- melt-quenched amorphous Sb0.36Te0.13Se0.51: ML-r2SCAN+rVV10 (remark: a learned potential made the glass) Young's modulus of elasticity 19.9 GPa
- strontium copper tungstate (P2_1/c), (100) slab, from the bulk band edges: ML-r2SCAN ionization potential (IP) 5.83 eV
- melt-quenched amorphous Si0.66Sc0.27Al0.07O1.83: ML-r2SCAN (remark: a learned potential made the glass) formation energy -3.11 eV atom⁻¹
- crystalline Ni3Pt/a-HfO2 interface, interfacial oxygen 4.5 nm⁻²: ML-r2SCAN (remark: a learned potential made the glass) unrelaxed interfacial separation energy per unit area 2.16 J m-2